Bi$_{0.5}$La$_{0.5}$InO$_3$–BaSnO$_3$ heterointerface, (001) orientation, at the in-plane lattice constant of NdScO$_3$ / an ML model of a dielectric-dependent hybrid+SOC (remark: this method failed a lab check) / conduction band offset E$_c$(second layer) − E$_c$(first layer) -1.89 eV
PbHf$_{0.5}$Zr$_{0.5}$O$_3$–SrSnO$_3$ heterointerface, (001) orientation, at the in-plane lattice constant of LaScO$_3$ / an ML model of a dielectric-dependent hybrid+SOC (remark: this method failed a lab check) / conduction band offset E$_c$(second layer) − E$_c$(first layer) -0.51 eV
β-Ga$_{1.5}$In$_{0.5}$O$_3$–β-Ga$_{1.25}$Al$_{0.75}$O$_3$ heterointerface, (−201) orientation, at the in-plane lattice constant of β-Al$_{0.25}$Ga$_{1.75}$O$_3$ / an ML model of a dielectric-dependent hybrid+SOC (remark: this method failed a lab check) / conduction band offset E$_c$(second layer) − E$_c$(first layer) 0.81 eV
β-Al$_{0.5}$In$_{0.25}$Ga$_{1.25}$O$_3$–β-Ga$_{0.5}$Al$_{1.5}$O$_3$ heterointerface, (−201) orientation, at the in-plane lattice constant of β-AlGaO$_3$ / an ML model of a dielectric-dependent hybrid+SOC (remark: this method failed a lab check) / conduction band offset E$_c$(second layer) − E$_c$(first layer) 1.04 eV
PbSnO$_3$–KNb$_{0.5}$Ta$_{0.5}$O$_3$ heterointerface, (001) orientation, at the in-plane lattice constant of NdGaO$_3$ / an ML model of a dielectric-dependent hybrid+SOC (remark: this method failed a lab check) / conduction band offset E$_c$(second layer) − E$_c$(first layer) -0.52 eV
PbTi$_{0.5}$Zr$_{0.5}$O$_3$–LaScO$_3$ heterointerface, (001) orientation, at the in-plane lattice constant of KTa$_{0.25}$Nb$_{0.75}$O$_3$ / an ML model of a dielectric-dependent hybrid+SOC (remark: this method failed a lab check) / conduction band offset E$_c$(second layer) − E$_c$(first layer) 2.13 eV
Ba$_{0.5}$Sr$_{0.5}$Hf$_{0.25}$Ge$_{0.75}$O$_3$–Y$_{0.5}$Bi$_{0.5}$Sc$_{0.25}$In$_{0.75}$O$_3$ heterointerface, (001) orientation, at the in-plane lattice constant of GdScO$_3$ / an ML model of a dielectric-dependent hybrid+SOC (remark: this method failed a lab check) / conduction band offset E$_c$(second layer) − E$_c$(first layer) 1.34 eV
BiInO$_3$–SrSn$_{0.25}$Hf$_{0.75}$O$_3$ heterointerface, (001) orientation, at the in-plane lattice constant of SrTiO$_3$ / an ML model of a dielectric-dependent hybrid+SOC (remark: this method failed a lab check) / conduction band offset E$_c$(second layer) − E$_c$(first layer) 1.85 eV
β-AlGaO$_3$–β-AlGa$_{0.5}$In$_{0.5}$O$_3$ heterointerface, (010) orientation, at the in-plane lattice constant of β-Ga$_2$O$_3$ / an ML model of a dielectric-dependent hybrid+SOC (remark: this method failed a lab check) / conduction band offset E$_c$(second layer) − E$_c$(first layer) -1.06 eV
KTaO$_3$–Ag$_{0.5}$K$_{0.5}$SbO$_3$ heterointerface, (001) orientation, at the in-plane lattice constant of Sr$_{0.5}$Pb$_{0.5}$SnO$_3$ / an ML model of a dielectric-dependent hybrid+SOC (remark: this method failed a lab check) / conduction band offset E$_c$(second layer) − E$_c$(first layer) -2.07 eV
β-AlGa$_{0.75}$In$_{0.25}$O$_3$–β-Al$_{0.25}$In$_{0.25}$Ga$_{1.5}$O$_3$ heterointerface, (001) orientation, at the in-plane lattice constant of β-AlGaO$_3$ / an ML model of a dielectric-dependent hybrid+SOC (remark: this method failed a lab check) / conduction band offset E$_c$(second layer) − E$_c$(first layer) -0.56 eV
CaZrO$_3$–PbTiO$_3$ heterointerface, (001) orientation, at the in-plane lattice constant of GdScO$_3$ / an ML model of a dielectric-dependent hybrid+SOC (remark: this method failed a lab check) / conduction band offset E$_c$(second layer) − E$_c$(first layer) -2.25 eV
β-Al$_{0.75}$In$_{0.5}$Ga$_{0.75}$O$_3$–β-Ga$_{1.25}$Al$_{0.75}$O$_3$ heterointerface, (001) orientation, at the in-plane lattice constant of β-Al$_{0.75}$In$_{0.5}$Ga$_{0.75}$O$_3$ / an ML model of a dielectric-dependent hybrid+SOC (remark: this method failed a lab check) / conduction band offset E$_c$(second layer) − E$_c$(first layer) 0.44 eV
β-Al$_{0.25}$In$_{0.25}$Ga$_{1.5}$O$_3$–β-Ga$_{1.25}$Al$_{0.75}$O$_3$ heterointerface, (001) orientation, at the in-plane lattice constant of β-Al$_{0.5}$Ga$_{1.5}$O$_3$ / an ML model of a dielectric-dependent hybrid+SOC (remark: this method failed a lab check) / conduction band offset E$_c$(second layer) − E$_c$(first layer) 0.68 eV
SrTiO$_3$–SrGe$_{0.25}$Ti$_{0.75}$O$_3$ heterointerface, (001) orientation, at the in-plane lattice constant of SrTiO$_3$ / an ML model of a dielectric-dependent hybrid+SOC (remark: this method failed a lab check) / conduction band offset E$_c$(second layer) − E$_c$(first layer) 0.06 eV
β-Al$_{0.25}$In$_{0.5}$Ga$_{1.25}$O$_3$–β-In$_{0.5}$Al$_{0.5}$GaO$_3$ heterointerface, (001) orientation, at the in-plane lattice constant of β-Ga$_2$O$_3$ / an ML model of a dielectric-dependent hybrid+SOC (remark: this method failed a lab check) / conduction band offset E$_c$(second layer) − E$_c$(first layer) 0.16 eV
PbTiO$_3$–LaAlO$_3$ heterointerface, (001) orientation, at the in-plane lattice constant of SrTiO$_3$ / an ML model of a dielectric-dependent hybrid+SOC (remark: this method failed a lab check) / conduction band offset E$_c$(second layer) − E$_c$(first layer) 1.91 eV
PbTi$_{0.75}$Zr$_{0.25}$O$_3$–Ag$_{0.5}$Na$_{0.5}$TaO$_3$ heterointerface, (001) orientation, at the in-plane lattice constant of KTaO$_3$ / an ML model of a dielectric-dependent hybrid+SOC (remark: this method failed a lab check) / conduction band offset E$_c$(second layer) − E$_c$(first layer) 0.47 eV
PbTi$_{0.25}$Hf$_{0.75}$O$_3$–SrSnO$_3$ heterointerface, (001) orientation, at the in-plane lattice constant of LaScO$_3$ / an ML model of a dielectric-dependent hybrid+SOC (remark: this method failed a lab check) / conduction band offset E$_c$(second layer) − E$_c$(first layer) -0.45 eV
SrHfO3/La0.5Y0.5Al0.25Sc0.75O3 on SrTiO3(001) / an ML model of a dielectric-dependent hybrid+SOC (remark: this method failed a lab check) / conduction band offset E$_c$(second layer) − E$_c$(first layer) 0.59 eV
LaScO3/BaTiO3 on SrTiO3(001) / an ML model of a dielectric-dependent hybrid+SOC (remark: this method failed a lab check) / conduction band offset E$_c$(second layer) − E$_c$(first layer) -2.86 eV
BiScO$_3$–Pb$_{0.5}$Ba$_{0.5}$ZrO$_3$ heterointerface, (001) orientation, at the in-plane lattice constant of BaSn$_{0.5}$Ge$_{0.5}$O$_3$ / an ML model of a dielectric-dependent hybrid+SOC (remark: this method failed a lab check) / conduction band offset E$_c$(second layer) − E$_c$(first layer) 0.43 eV
LaSc$_{0.5}$Al$_{0.5}$O$_3$–Na$_{0.5}$K$_{0.5}$TaO$_3$ heterointerface, (001) orientation, at the in-plane lattice constant of KSbO$_3$ / an ML model of a dielectric-dependent hybrid+SOC (remark: this method failed a lab check) / conduction band offset E$_c$(second layer) − E$_c$(first layer) -2.49 eV
Sr0.5Pb0.5SnO3/Ba0.5Pb0.5HfO3 on PbHfO3(001) / an ML model of a dielectric-dependent hybrid+SOC (remark: this method failed a lab check) / conduction band offset E$_c$(second layer) − E$_c$(first layer) 1.27 eV
β-Ga$_{0.5}$Al$_{1.5}$O$_3$–β-AlGaO$_3$ heterointerface, (010) orientation, at the in-plane lattice constant of β-Al$_{0.25}$Ga$_{1.75}$O$_3$ / an ML model of a dielectric-dependent hybrid+SOC (remark: this method failed a lab check) / conduction band offset E$_c$(second layer) − E$_c$(first layer) -0.39 eV
β-Ga$_2$O$_3$–β-ScGaO$_3$ heterointerface, (001) orientation, at the in-plane lattice constant of β-Al$_{1.5}$In$_{0.5}$O$_3$ / an ML model of a dielectric-dependent hybrid+SOC (remark: this method failed a lab check) / conduction band offset E$_c$(second layer) − E$_c$(first layer) 1.06 eV
SrGeO$_3$–LaSc$_{0.5}$Al$_{0.5}$O$_3$ heterointerface, (001) orientation, at the in-plane lattice constant of Ca$_{0.5}$Pb$_{0.5}$Sn$_{0.5}$Ti$_{0.5}$O$_3$ / an ML model of a dielectric-dependent hybrid+SOC (remark: this method failed a lab check) / conduction band offset E$_c$(second layer) − E$_c$(first layer) 3.90 eV
SrGe$_{0.75}$Zr$_{0.25}$O$_3$–BaSnO$_3$ heterointerface, (001) orientation, at the in-plane lattice constant of BaSnO$_3$ / an ML model of a dielectric-dependent hybrid+SOC (remark: this method failed a lab check) / conduction band offset E$_c$(second layer) − E$_c$(first layer) -1.47 eV
β-Ga$_{1.25}$Al$_{0.75}$O$_3$–β-Ga$_{0.75}$Al$_{1.25}$O$_3$ heterointerface, (−201) orientation, at the in-plane lattice constant of β-Al$_{1.25}$In$_{0.5}$Ga$_{0.25}$O$_3$ / an ML model of a dielectric-dependent hybrid+SOC (remark: this method failed a lab check) / conduction band offset E$_c$(second layer) − E$_c$(first layer) 0.44 eV
La$_{0.5}$Bi$_{0.5}$Al$_{0.75}$Sc$_{0.25}$O$_3$–Y$_{0.5}$Bi$_{0.5}$Al$_{0.25}$Sc$_{0.75}$O$_3$ heterointerface, (001) orientation, at the in-plane lattice constant of PbHf$_{0.75}$Sn$_{0.25}$O$_3$ / an ML model of a dielectric-dependent hybrid+SOC (remark: this method failed a lab check) / conduction band offset E$_c$(second layer) − E$_c$(first layer) 0.50 eV
CaSnO3/YInO3 heterojunction, strained to BiAl0.75Ga0.25O3 (001) / an ML model of a dielectric-dependent hybrid+SOC (remark: this method failed a lab check) / conduction band offset E$_c$(second layer) − E$_c$(first layer) 0.64 eV
β-Al1.5In0.5O3/β-AlIn0.25Ga0.75O3 on β-Al0.75Ga1.25O3(−201) / an ML model of a dielectric-dependent hybrid+SOC (remark: this method failed a lab check) / conduction band offset E$_c$(second layer) − E$_c$(first layer) -0.34 eV